Rough figures, taken from calculations and perturbed at random.

In the approximate r2SCAN (VASP, relaxed) description of sample 3 of the Si0.5Ge0.5/amorphous Ti0.50(Si,Ge)0.50 junction with B in place of Si at site 1 of plane 2 (coordination shell: 4 Si), the impurity segregation energy from the bulk is about 0.0 eV.
For the impurity segregation energy from the bulk for substitutional Ga on Si site 1 (1 Ti and 4 Si neighbours) in plane 2 of the a-Ti0.50Si0.50/Si contact (wide sample 1), the approximate r2SCAN (Ansatz, unrelaxed) value is -1.18 eV.
For the impurity segregation energy from the bulk for P for Si in plane 3 (site 1, with 4 Si as neighbours) at a contact of amorphous Ti0.50Si0.50 on Si, sample 14, the approximate HSE06 (VASP, unrelaxed, k points: 2) value is -0.2 eV.
Question: For sample 4 of the contact of amorphous Ti0.33Si0.67 on silicon with Si replaced by In at plane 2, site 2 (4 Si neighbours), what is the impurity segregation energy from the bulk in approximate r2SCAN (VASP, relaxed)? Answer: -0.53 eV.
